Estimated by a model fitted to DFT

ML-estimated HSE06 predicts that the Mg_Ge-Ni_i pair in zinc-blende SiGe (an ordered alloy) (remark: shallow levels aren't counted) has a -1/-2 level below the conduction band minimum of 0.28 eV.

estimated HSE06 predicts that silicon substituting for carbon beside substitutional gallium on the carbon sublattice in 4H-SiC has an association energy for Ga_C(-1) + Si_C(0) → Ga_C–Si_C(-1) of -0.15 eV.

surrogate HSE06 predicts that the B_Ti-Y_Ti complex in anatase TiO2 (remark: shallow levels aren't counted) has a (0/-1) level measured from the valence band maximum of 1.29 eV.

estimated HSE06 gives the nearest-neighbour pair of Ga substituting for Al and one S atom in place of a host O atom in rhombohedral LaAlO3 an energy lowering upon pairing, Ga_Al(0) + S_O(0) → Ga_Al–S_O(0) of 0.17 eV.

ML-HSE06 gives Zn in interstitial configuration in the 0 charge state in GaN [P63mc] (wurtzite) a migration barrier of 0.75 eV.

estimated HSE06 predicts that fluorine substituting for oxygen paired with a nickel atom at an interstitial site in polar orthorhombic HfO2 has a pair binding energy at total charge -1 of 0.88 eV.

ML-predicted HSE06 gives Zr on Ca's site next to interstitial H in fluorite CaF2 a binding energy of the complex formed via Zr_Ca(+1) + H_i(-1) → Zr_Ca–H_i(0) of 1.33 eV.

surrogate HSE06 predicts that a Mn atom at an interstitial site beside La at a Mg site in MgO [Fm-3m] (remark: shallow levels aren't counted) has a +1/0 thermodynamic level below the CBM of 0.99 eV.

ML-predicted DFT-HSE06 predicts that the complex formed by a chlorine interstitial and a vanadium interstitial in diamond cubic elemental silicon [Fd-3m, no. 227] has a pairing energy for neutral defects (positive means attraction) of 1.41 eV.

ML-predicted HSE06 gives Ga occupying one Zr site and one Re atom in place of a host Hf atom side by side in HfZrO4 [Pc] (an ordered alloy) a binding energy (positive if they attract) (Ga_Zr(0) + Re_Hf(+3) → Ga_Zr–Re_Hf(+3)) of 0.31 eV.

estimated HSE06 gives the Cl_O-Lu_Al complex in α-Al2O3 a defect-pair binding energy for Cl_O(+1) + Lu_Al(+1) → Cl_O–Lu_Al(+2) of 0.22 eV.

ML-estimated r2SCAN predicts that Sn migration by the interstitial mechanism in YF3 [Pnma] (orthorhombic, charge +2) has a migration barrier of 1.38 eV.